Surrogate-model predictions

Nb₂O₅(100) [C2/c] grown on Ca₃V₂O₈(100) [C2/m] by surrogate r2SCAN+rVV10 → work of separation 1.04 J/m²
Pmn21 Cu2CdGeS4(010) on P63/mmc WS2(0001) by surrogate r2SCAN+rVV10 → work of separation 0.24 J/m²
ErMg(100) [Pm3̄m] grown on ZrO₂(001) [P4₂/nmc] by surrogate r2SCAN+rVV10 (remark: this method failed a lab check: work of separation) → work of separation 2.92 J/m²
V(110) on MoB(110) (α-MoB structure) by surrogate r2SCAN+rVV10 (remark: this method has passed no lab check, and failed one on pairs that react) → work of separation 5.16 J/m²
NbN(100) [Fm3̄m] grown on Ba₂CaWO₆(110) [I4/m] by surrogate r2SCAN+rVV10 (remark: this method failed a lab check: work of separation) → work of separation 2.15 J/m²
Pa-3 PdSb2(110) on Pm-3m NdZn(100) by surrogate r2SCAN+rVV10 → work of separation 2.5 J/m²
Pm-3m TmTl(110) on Fm-3m Au(110) by surrogate r2SCAN+rVV10 → work of separation 2.86 J/m²
YPd₃(111) [Pm3̄m] grown on Mo(100) [Im3̄m] by surrogate r2SCAN+rVV10 → work of separation 3.51 J/m²